Estimates for ideal, clean interfaces

crystal & functional & remark & result \\
\hline
NiSi$_2$(111) [Fm-3m]/AuZn(110) [Pm-3m] & estimated r2SCAN+rVV10 & - & separation work 2.04 J/m2 \\
CuPd(110) on a VN(110) (rock salt structure) substrate & estimated r2SCAN+rVV10 & this method has passed no lab check, and failed one on pairs that react & ideal work of separation (W$_{sep}$) 3.13 J/m2 \\
P63/mmc MnBi(10-10) on R-3m CuRhO2(01-12) & estimated r2SCAN+rVV10 & this method failed a lab check: work of separation & separation work 1.68 J/m2 \\
CrB(010) [Cmcm]/PtP$_2$(100) [Pa-3] & estimated r2SCAN+rVV10 & this method failed a lab check: work of separation & separation work 3.67 J/m2 \\
RuAl(100) [Pm-3m]/AlSb(111)B [F-43m] & estimated r2SCAN+rVV10 & this method failed a lab check: work of separation & separation work 4.45 J/m2 \\
HfZrO$_4$(110) [P-1] [baddeleyite (110)]/MnS(100) [Fm-3m] & estimated r2SCAN+rVV10 & - & separation work 1.28 J/m2 \\
In(001) [I4/mmm]/TaGe$_2$(10-10) [P6$_2$22] & estimated r2SCAN+rVV10 & - & separation work 1.85 J/m2 \\
BaO(100) [Fm-3m]/NaTmS$_2$(10-14) [R-3m] & estimated r2SCAN+rVV10 & - & separation work 1.11 J/m2 \\
AuZn(111) [Pm-3m]/Nb(110) [Im-3m] & estimated r2SCAN+rVV10 & - & separation work 3.42 J/m2 \\
W$_2$B(101) [I4/mcm]/Ir$_2$Si(010) [Pnma] & estimated r2SCAN+rVV10 & - & separation work 4.86 J/m2 \\
ScNi$_2$(111) [Fd-3m]/GaSb(110) [F-43m] & estimated r2SCAN+rVV10 & this method failed a lab check: work of separation & separation work 2.32 J/m2 \\
Cu$_3$Au(110) [Pm-3m]/ZrSi(111) [Cmcm] & estimated r2SCAN+rVV10 & - & separation work 2.77 J/m2 \\
P63/mmc Ru2B3(10-12) on P6/mmm BaAg5(10-10) & estimated r2SCAN+rVV10 & - & separation work 2.35 J/m2 \\
Pd(001) on a B-ended ScB$_2$(0001) (aluminium diboride structure) substrate & estimated r2SCAN+rVV10 & this method has passed no lab check, and failed one on pairs that react & ideal work of separation (W$_{sep}$) 4.89 J/m2 \\
LiZn(110) [Fd-3m]/Ag$_2$O(110) [Pn-3m] & estimated r2SCAN+rVV10 & this method failed a lab check: work of separation & separation work 2.83 J/m2 \\
PrH$_2$(110) [Fm-3m]/Bi$_2$O$_2$Se(112) [I4/mmm] & estimated r2SCAN+rVV10 & this method failed a lab check: work of separation & separation work 1.72 J/m2 \\
Al(100) [Fm-3m]/LaH$_2$(110) [Fm-3m] & estimated r2SCAN+rVV10 & - & separation work 1.3 J/m2 \\
K(100) [Im-3m]/SrH$_2$(100) [Pnma] & estimated r2SCAN+rVV10 & this method failed a lab check: work of separation & separation work 0.28 J/m2 \\
SnF$_3$(100) [Fm-3m]/LiAlSi(100) [F-43m] & estimated r2SCAN+rVV10 & - & separation work 2.23 J/m2 \\
Pm-3m HfRu(111) on Fd-3m TiW(111) [bcc (111)] & estimated r2SCAN+rVV10 & - & separation work 6.89 J/m2 \\
BiGaO$_3$(001) [Pcca]/HfO$_2$(100) [P4$_2$/nmc] & estimated r2SCAN+rVV10 & - & separation work 1.68 J/m2 \\
P63/mmc Ti2AlN(0001) on Cmcm Hf3AlN(001) & estimated r2SCAN+rVV10 & - & separation work 3.94 J/m2 \\
PtTe(0001) [R-3m]/CdCN$_2$(01-12) [R-3m] & estimated r2SCAN+rVV10 & this method failed a lab check: work of separation & separation work 0.45 J/m2 \\
SmSF(001) [P4/nmm]/Sm$_2$O$_2$S(01-11) [P-3m1] & estimated r2SCAN+rVV10 & - & separation work 0.99 J/m2 \\